ML-r²SCAN+U gives GaCrF3 in P-1, triclinic (at 300 K) a lattice thermal conductivity without isotope scattering of 1.48 W/(m K).
ML-r²SCAN gives SmTi8Al7Sb8Te48 in P312, trigonal (at 300 K) a lattice thermal conductivity without isotope scattering of 0.92 W/(m K).
ML-r²SCAN+U predicts that CuGaAlO4 in Imma, orthorhombic (at 300 K) has a lattice thermal conductivity without isotope scattering of 23.0 W/(m K).
ML-r²SCAN gives Rb2Pt3S4 in P63mc, hexagonal (at 300 K) a lattice thermal conductivity without isotope scattering of 1.71 W/(m K).
ML-r²SCAN predicts that Ba3Na16P6Pb5O33 in Pnma, orthorhombic (at 300 K) has a lattice thermal conductivity without isotope scattering of 0.86 W/(m K).
ML-r²SCAN predicts that Sr2GaGeP in P21/m, monoclinic has a directionally averaged lattice thermal conductivity κ_l at room temperature for a monoisotopic composition (Peierls–Boltzmann equation, r2SCAN) of 2.45 W/(m K).
ML-r²SCAN predicts that Sc6SeO12 in Pc, monoclinic has a directionally averaged lattice thermal conductivity κ_l at room temperature for a monoisotopic composition (Peierls–Boltzmann equation, r2SCAN) of 5.3 W/(m K).
ML-r²SCAN gives GeS2 in P-1, triclinic (at 300 K) a lattice thermal conductivity without isotope scattering of 2.59 W/(m K).
ML-r²SCAN+rVV10 predicts that Ta6Cd13BiIO29 in P21/m, monoclinic (at 300 K) has a lattice thermal conductivity without isotope scattering of 1.56 W/(m K).
ML-r²SCAN+rVV10 predicts that Ag2HgGeTe3S in Cm (at 300 K) has a lattice thermal conductivity without isotope scattering of 0.37 W/(m K).
ML-r²SCAN predicts that Sm2Ti4O11 in R3m, rhombohedral (at 300 K) has a lattice thermal conductivity without isotope scattering of 2.12 W/(m K).
ML-r²SCAN predicts that Ca2RuSbO6 in P21/c (at 300 K) has a lattice thermal conductivity without isotope scattering of 7.1 W/(m K).
ML-r²SCAN predicts that Ba3Y2Ca2Zn3O11 in F-43m, cubic (temperature: 300) has a directionally averaged lattice thermal conductivity κ_l at room temperature for a monoisotopic composition (Peierls–Boltzmann equation, r2SCAN) of 2.16 W/(m K).
ML-r²SCAN predicts that LaSiBO5 stillwellite in P31, trigonal (at 300 K) has a lattice thermal conductivity without isotope scattering of 4.0 W/(m K).
ML-r²SCAN predicts that BaCaMgO3 in P-1, triclinic (at 300 K) has a lattice thermal conductivity without isotope scattering of 3.14 W/(m K).
ML-r²SCAN gives Ba2MgAl9MoO18 in R3, rhombohedral (at 300 K) a lattice thermal conductivity without isotope scattering of 5.3 W/(m K).
ML-r²SCAN predicts that MgAl2GeN4 in Pmn21, orthorhombic (temperature: 300) has a directionally averaged lattice thermal conductivity κ_l at room temperature for a monoisotopic composition (Peierls–Boltzmann equation, r2SCAN) of 99 W/(m K).
ML-r²SCAN+rVV10 predicts that SrBaMgAs2 in Cmc21, orthorhombic (at 300 K) has a lattice thermal conductivity without isotope scattering of 2.34 W/(m K).
ML-r²SCAN+rVV10 gives Li6Pu3Cu6SbS16 in P1, triclinic a directionally averaged lattice thermal conductivity κ_l at room temperature for a monoisotopic composition (Peierls–Boltzmann equation, r2SCAN) of 1.86 W/(m K).
ML-r²SCAN+U predicts that ordered K1.5Li1.5CrF6 in Ia-3d, cubic (at 300 K) has a lattice thermal conductivity without isotope scattering of 1.81 W/(m K).
ML-r²SCAN gives Dy2Tc2O7 in Fd-3m (at 300 K) a lattice thermal conductivity without isotope scattering of 3.20 W/(m K).
ML-r²SCAN gives Y2MnO4 in Pbca, orthorhombic (at 300 K) a lattice thermal conductivity without isotope scattering of 4.4 W/(m K).
ML-r²SCAN gives YMgGaS4 in Imma, orthorhombic a directionally averaged lattice thermal conductivity κ_l at room temperature for a monoisotopic composition (Peierls–Boltzmann equation, r2SCAN) of 6.2 W/(m K).
ML-r²SCAN gives GeSn2As4 in I-42m, tetragonal (at 300 K) a lattice thermal conductivity without isotope scattering of 9.0 W/(m K).